Approximate values: calculated results with some random noise added.

With the approximate HSE06 functional, the metastable E_c − ε(+/0) for the N_O–N_O center in monoclinic HfO2 works out to about 2.69 eV.
Estimated metastable E_c − ε(0/−) for the Ca_La–Va_Al center in rhombohedral LaAlO3 (#167) (remark: the host may rearrange around Ca_La–v_Al(0)) (approximate HSE06): 3.85 eV.
The metastable E_c − ε(+/0) that approximate HSE06 assigns to Si on N's site next to Si on N's site in beta-Si3N4 (P63/m) is 4.8 eV.
We consider the C_O–In_Ga center in β-Ga2O3 (remark: the host may rearrange around C_O–In_Ga(+2)), for which the approximate HSE06 metastable E_c − ε(2+/+) is about 1.51 eV.
For the metastable E_c − ε(4+/3+) of the N_O–Cu_i center in α-Al2O3 (#167), approximate HSE06 yields about 7.37 eV.
The short answer is that the approximate HSE06 metastable E_c − ε(2−/3−) for the Al_Zr–Ca_Zr center in monoclinic ZrO2 is 3.34 eV.
If you need the metastable E_c − ε(2−/3−) for the La_Hf–Si_Hf center in monoclinic HfO2 (#14) (remark: some electrons of La_Hf–Si_Hf(-3) may be the host's own), approximate HSE06 gives about 0.27 eV.
We consider C on O's site next to Ga on Si's site in α-quartz SiO2 (P3221) (remark: C_O–Ga_Si(+3) can rearrange into a lower defect; C_O–Ga_Si(+3) may not be converged; C_O–Ga_Si can rearrange into a lower defect; the host may rearrange around C_O–Ga_Si(+3)), for which the approximate HSE06 metastable E_c − ε(3+/2+) is 5.36 eV.
We report the approximate HSE06 metastable E_c − ε(2+/+) for Al on Zn's site next to Cl on S's site in zinc-blende ZnS (F-43m) (remark: Al_Zn–Cl_S(+2) is lower with its parts further apart) as about 0.49 eV.
For reference, the approximate HSE06 metastable E_c − ε(+/0) for Sc on Hf's site next to Sn on Hf's site in monoclinic HfO2 (P21/c) is 5.74 eV.
With approximate HSE06, the metastable E_c − ε(4+/3+) for the Si_Zn–Va_O center in ZnO (remark: Si_Zn–v_O(+4) may not be converged) is 0.67 eV.
